Machine-learning estimates, not calculations

Within ML-r2SCAN+rVV10, I-4 Zr3Te(100) on Fm-3m BaO(100) (remark: this method failed a lab check: work of separation) is found to have a work of separation of 1.54 J/m².
P4/mmm CoPt(100) on top of Fd-3m LuRh2(111) was studied in ML-r2SCAN+rVV10, where its work of separation equals 4.02 J/m².
Fm-3m PaAs(100) on top of P6/mmm YbSi2(11-20) was studied in ML-r2SCAN+rVV10, where its work of separation equals 1.57 J/m².
P-421m BaS3(100) on top of P-3m1 MgO2H2(0001) was studied in ML-r2SCAN+rVV10, where its work of separation equals 0.24 J/m².
BaO(001) (rock salt structure) covered by TiN(001) was studied in ML-r2SCAN+rVV10 (remark: this method failed a lab check: a work of adhesion's change between two substrates), where its work of separation equals 0.79 J/m².
Fm-3m SnTe(111) on P63/mmc Li3As(0001) was studied in ML-r2SCAN+rVV10, where its work of separation equals 0.7 J/m².
P6/mmm AlB2(10-11) on Fm-3m PbSe(111) was studied in ML-r2SCAN+rVV10 (remark: this method failed a lab check: work of separation), where its work of separation equals 0.38 J/m².
P63/mmc Pt2Si3(10-10) on top of Pnnm Bi2O2S(110) was studied in ML-r2SCAN+rVV10 (remark: this method failed a lab check: work of separation), where its work of separation equals 1.28 J/m².
P21/c LaTaO4(100) on top of R3c ZnSnO3(11-20) was studied in ML-r2SCAN+rVV10, where its work of separation equals 1.4 J/m².
Within ML-r2SCAN+rVV10, P-421c Pd4S(100) on F-43m CuCl(110) (remark: this method failed a lab check: work of separation) is found to have a work of separation of 1.25 J/m².
Within ML-r2SCAN+rVV10, P4/nmm TaMoN(001) on top of R-3m SrSn2As2(0001) is found to have a work of separation of 0.81 J/m².
I-42d MgGeAs2(110) on top of I-42d CdSnP2(110) was studied in ML-r2SCAN+rVV10, where its work of separation equals 1.51 J/m².
Fm-3m Rb2O(110) on top of Pm-3m SrTiO3(110) was studied in ML-r2SCAN+rVV10, where its work of separation equals 0.74 J/m².
Within ML-r2SCAN+rVV10, I4/mcm Cr5B3(112) on top of Cmcm ScSi(001) is found to have a work of separation of 3.5 J/m².
Sb2O3(100) (valentinite structure) covered by Ag(001) was studied in ML-r2SCAN+rVV10 (remark: this method failed a lab check: a work of adhesion's change between two substrates), where its work of separation equals 0.45 J/m².
Fm-3m Cu(111) on top of Pm-3m ErMg(111) was studied in ML-r2SCAN+rVV10, where its work of separation equals 2.74 J/m².
P63/mmc Hf(10-10) on P-1 Te3SeO8(001) was studied in ML-r2SCAN+rVV10 (remark: this method failed a lab check: work of separation), where its work of separation equals 4.25 J/m².
Within ML-r2SCAN+rVV10, P6/mmm ThIr5(11-21) on P4/mmm FePt(100) is found to have a work of separation of 4.82 J/m².
Pm-3m Pd3Sn(111) on top of Fm-3m Na2O(110) was studied in ML-r2SCAN+rVV10 (remark: this method failed a lab check: work of separation), where its work of separation equals 1.06 J/m².
Pbca ZnAs(100) on top of I-42m Cu2ZnGeS4(001) was studied in ML-r2SCAN+rVV10, where its work of separation equals 0.65 J/m².
Pm-3m ScPd3(100) on P4/mmm FeNi(101) was studied in ML-r2SCAN+rVV10, where its work of separation equals 3.59 J/m².
Within ML-r2SCAN+rVV10, I-42m Cu2CdGeTe4(001) on top of F-43m InP(100) is found to have a work of separation of 1.12 J/m².
Within ML-r2SCAN+rVV10, Fm-3m RbCl(110) on top of I4/mmm Ca4P2O(001) is found to have a work of separation of 0.41 J/m².
Pnma PtSi(011) on R32 Ni3S2(10-11) was studied in ML-r2SCAN+rVV10, where its work of separation equals 1.59 J/m².